Surrogate-model predictions

Compound, Theory, Remark, Work of separation [J/m²]
Fm-3m ThO2(110) deposited on Cmc21 Bi2GeO5(100), estimated r²SCAN+rVV10, -, 1.22
P6/mmm BaAg5(0001) on Fm-3m Co2MnSi(111), estimated r²SCAN+rVV10, -, 2.52
Fm-3m Cu(100) deposited on Pnma YF3(111), estimated r²SCAN+rVV10, this method failed a lab check: work of separation, 0.6
P-3m1 Co2AlSi2(01-11) on Pm-3m Pd3Sn(111), estimated r²SCAN+rVV10, -, 2.74
Fm-3m Co2MnSi(111) deposited on Cmcm Pd3Te2(110), estimated r²SCAN+rVV10, -, 3.14
P6/mmm NdGa2(10-12) deposited on P-6m2 WC(10-10), estimated r²SCAN+rVV10, -, 3.11
Au(111) on Al-terminated Nb2AlC(0001), estimated r²SCAN+rVV10, "this method has passed no lab check, and failed one on pairs that react", 3.36
P-3m1 CaMg2As2(10-11) on Cmcm SnSe(010), estimated r²SCAN+rVV10, -, 0.55